triclinic hafnium titanium tin oxide (HfTiSn4O12) [#2] / ML-r²SCAN+U and HSE06 / static dielectric constant κ 18